LaSc2Ga (space group Amm2) by ML-r2SCAN meta-GGA -> opaque-surface solar absorptance α_sol 42.1 %